{"compound": "V3B2 on CdTe(001)", "method": "ML-r2SCAN meta-GGA", "interface energy per unit area [J/m2]": 1.75}
{"compound": "IrSn2/Si(110) contact", "method": "ML-r2SCAN meta-GGA", "interface energy per unit area [J/m2]": 0.57}
{"compound": "Mg2Y on c-BN(110)", "method": "ML-r2SCAN meta-GGA", "interface energy per unit area [J/m2]": 2.41}
{"compound": "Ti3Au/BP(001) contact", "method": "ML-r2SCAN meta-GGA", "interface energy per unit area [J/m2]": 0.73}
{"compound": "RuB2/3C-SiC(001) contact", "method": "ML-r2SCAN meta-GGA", "interface energy per unit area [J/m2]": 2.05}
{"compound": "HfC/CdS(0001) contact", "method": "ML-r2SCAN meta-GGA", "interface energy per unit area [J/m2]": -0.43}
{"compound": "TiSi2/F-terminated diamond(110) contact", "method": "ML-r2SCAN meta-GGA", "interface energy per unit area [J/m2]": -3.42}
{"compound": "LaOs2 on Si(111)", "method": "ML-r2SCAN meta-GGA", "interface energy per unit area [J/m2]": -0.92}
{"compound": "Ni2In3 on CdSe(000-1)", "method": "ML-r2SCAN meta-GGA", "interface energy per unit area [J/m2]": 0.59}
{"compound": "AuSn on Ge(110)", "method": "ML-r2SCAN meta-GGA", "interface energy per unit area [J/m2]": 0.63}
{"compound": "TiAl/3C-SiC(110) contact", "method": "ML-r2SCAN meta-GGA", "interface energy per unit area [J/m2]": 1.66}
{"compound": "Ni3Ge/InGaAs2(001) contact", "method": "ML-r2SCAN meta-GGA", "interface energy per unit area [J/m2]": 1.04}
{"compound": "NbB2/CdS(10-10) contact", "method": "ML-r2SCAN meta-GGA", "interface energy per unit area [J/m2]": 0.74}
{"compound": "CoIn2/4H-SiC(0001) contact", "method": "ML-r2SCAN meta-GGA", "interface energy per unit area [J/m2]": 1.46}
{"compound": "Zr2Ga on InAs(001)", "method": "ML-r2SCAN meta-GGA", "interface energy per unit area [J/m2]": -0.42}
{"compound": "ZrCu5/ZnSe(110) contact", "method": "ML-r2SCAN meta-GGA", "interface energy per unit area [J/m2]": 0.47}
{"compound": "PdCu3 on ZnTe(110)", "method": "ML-r2SCAN meta-GGA", "interface energy per unit area [J/m2]": 0.86}
{"compound": "YIr/BP(001) contact", "method": "ML-r2SCAN meta-GGA", "interface energy per unit area [J/m2]": 0.21}
{"compound": "VNi2/AlN(0001) contact", "method": "ML-r2SCAN meta-GGA", "interface energy per unit area [J/m2]": 2.64}
{"compound": "Pd2Si on AlGaAs2(001)", "method": "ML-r2SCAN meta-GGA", "interface energy per unit area [J/m2]": 1.00}
{"compound": "La5Si3/InAs(110) contact", "method": "ML-r2SCAN meta-GGA", "interface energy per unit area [J/m2]": -1.52}
{"compound": "Tl/Cd2SeTe(110) contact", "method": "ML-r2SCAN meta-GGA", "interface energy per unit area [J/m2]": 0.18}
{"compound": "HfGe on InAlP2(001)", "method": "ML-r2SCAN meta-GGA", "interface energy per unit area [J/m2]": 0.37}
{"compound": "TaAl3/GaSb(001) contact", "method": "ML-r2SCAN meta-GGA", "interface energy per unit area [J/m2]": 1.32}